## LaAl0.75Sc0.25O3/LaSc0.5Lu0.5O3 on Ba0.5Pb0.5Sn0.5Ti0.5O3(001)
an ML model of a dielectric-dependent hybrid+SOC results
remark: this method failed a lab check
hole barrier from the first layer into the second: -0.19 eV

## β-In0.25Ga1.75O3/β-AlGaO3 on β-AlGaO3(001)
an ML model of a dielectric-dependent hybrid+SOC results
remark: this method failed a lab check
hole barrier from the first layer into the second: 0.19 eV

## β-Al1.5Ga0.5O3/β-Ga2O3 on β-Ga2O3(−201)
an ML model of a dielectric-dependent hybrid+SOC results
remark: this method failed a lab check
hole barrier from the first layer into the second: -0.35 eV

## bismuth scandate/strontium stannate interface, coherently strained to (001)-oriented NaTaO3
an ML model of a dielectric-dependent hybrid+SOC results
remark: this method failed a lab check
hole barrier from the first layer into the second: 1.71 eV

## Ca0.5Pb0.5HfO3/sodium tantalate interface, coherently strained to (001)-oriented Na0.5Ag0.5SbO3
an ML model of a dielectric-dependent hybrid+SOC results
remark: this method failed a lab check
hole barrier from the first layer into the second: 1.45 eV

## Sr0.5Ca0.5TiO3/silver niobate interface, coherently strained to (001)-oriented SrTiO3
an ML model of a dielectric-dependent hybrid+SOC results
remark: this method failed a lab check
hole barrier from the first layer into the second: -0.74 eV

## barium stannate/YLuO3 interface, coherently strained to (001)-oriented Sr0.5Ca0.5ZrO3
an ML model of a dielectric-dependent hybrid+SOC results
remark: this method failed a lab check
hole barrier from the first layer into the second: -1.07 eV

## strontium zirconate/Ca0.5Pb0.5SnO3 interface, coherently strained to (001)-oriented SrTiO3
an ML model of a dielectric-dependent hybrid+SOC results
remark: this method failed a lab check
hole barrier from the first layer into the second: -1.27 eV

## β-Al0.25In0.25Ga1.5O3/β-Al1.5In0.5O3 interface, coherently strained to (010)-oriented β-Ga2O3
an ML model of a dielectric-dependent hybrid+SOC results
remark: this method failed a lab check
hole barrier from the first layer into the second: 0.24 eV

## β-Ga2O3/β-Al1.5Ga0.5O3 interface, coherently strained to (010)-oriented β-Ga2O3
an ML model of a dielectric-dependent hybrid+SOC results
remark: this method failed a lab check
hole barrier from the first layer into the second: 0.13 eV

## Ca0.5Pb0.5HfO3/SrZr0.75Hf0.25O3 interface, coherently strained to (001)-oriented KNbO3
an ML model of a dielectric-dependent hybrid+SOC results
remark: this method failed a lab check
hole barrier from the first layer into the second: 1.54 eV

## β-Al0.5In0.25Ga1.25O3/β-AlIn0.5Ga0.5O3 interface, coherently strained to (−201)-oriented β-Al1.25In0.5Ga0.25O3
an ML model of a dielectric-dependent hybrid+SOC results
remark: this method failed a lab check
hole barrier from the first layer into the second: -0.05 eV

## LaSc0.25In0.75O3/barium titanate interface, coherently strained to (001)-oriented AgTa0.25Sb0.75O3
an ML model of a dielectric-dependent hybrid+SOC results
remark: this method failed a lab check
hole barrier from the first layer into the second: -0.09 eV

## β-Al1.25In0.25Ga0.5O3/β-Al1.5Ga0.5O3 interface, coherently strained to (010)-oriented β-Al0.75Ga1.25O3
an ML model of a dielectric-dependent hybrid+SOC results
remark: this method failed a lab check
hole barrier from the first layer into the second: 0.00 eV

## β-Al1.5In0.25Ga0.25O3/β-Sc0.75Gd1.25O3 interface, coherently strained to (001)-oriented β-In2O3
an ML model of a dielectric-dependent hybrid+SOC results
remark: this method failed a lab check
hole barrier from the first layer into the second: -0.28 eV

## β-In0.25Ga1.75O3/β-Al1.25In0.5Ga0.25O3 interface, coherently strained to (010)-oriented β-In0.25Ga1.75O3
an ML model of a dielectric-dependent hybrid+SOC results
remark: this method failed a lab check
hole barrier from the first layer into the second: 0.12 eV